(001) AgCuTiS3 surface (P2_1/m, no. 11)
functional: ML-r2SCAN+rVV10
surface energy: 0.49 J/m2